Estimates, from a fitted model

For each compound: ML-estimated static permittivity; ML-estimated band gap [eV]; ML-estimated total thermal conductivity [W/(m K)]
Zn6Ho2Ti4O17, 28.0 3.42 1.93
Si0.01Ti0.24Zr0.25Hf0.25Sn0.25O2, 26.3 3.67 2.78
LaAl3(BO3)4, 10.3 7.28 6.6
Rh2NiO4, 10.1 1.78 7.5
CeHfTaO6, 29.4 2.84 2.89
PrTaO4, 21.6 4.40 2.54
HoNO3, 9.3 3.63 2.05
Sr2PrNbO6, 32.6 3.81 1.71
BiNbCu0.007V0.0055Ba0.0005O4.022, 51 3.05 1.52
Sc0.08In0.92N, 12.9 1.40 24.6
Ca3Sr2Ta4O15, 34.6 4.28 1.46
Sr2MgTi2Sb2O10, 50 2.96 1.48
CaLaAlO4, 20.0 5.71 3.59
orthorhombic CuPbO3 [Pbam], 16.2 1.53 3.93
monoclinic Ca4ErAs3O10 [Cm], 10.5 4.04 1.82
TlNi2YZn2O7, 14.4 2.07 3.31
tetragonal CsNbBeO4 [P4_322], 8.9 4.73 1.84
TiCuO3, 19.1 2.52 4.08
cubic Be0.4Mg0.6O [Fm-3m], 9.7 8.30 21.9
CrPW2O8, 10.5 1.72 6.5
I2O7, 7.6 3.11 5.6
Ca2SiGe4B4O18, 8.2 5.76 2.82
Li3Ga3P4, 12.6 1.97 8.0
CoMoTeSe6, 15.6 0.85 1.39